GaAgBr0.06I3.94O12 sample notes — ML-estimated bandgap should be 2.9 electron volts.

RbMn(NO2)3 sample notes — ML-estimated bandgap should be 0.79 electron volts.

Sn0.35Te0.31Pb0.65Se0.69 sample notes — ML-estimated bandgap should be 0.25 electron volts.

ZnSiS3 sample notes — ML-estimated bandgap should be 3.8 electron volts.